Estimated by a model fitted to DFT

crystal	theory	remark	work of interfacial separation [J/m^2]
P4$_2$/mnm IrO$_2$(100) deposited on Pnma LaFeO$_3$(100)	ML-estimated r2SCAN+rVV10	this method failed a lab check: work of separation	3.22
R-3c AlF$_3$(10-14) deposited on P3$_1$21 GaAsO$_4$(01-12)	ML-estimated r2SCAN+rVV10	-	1.31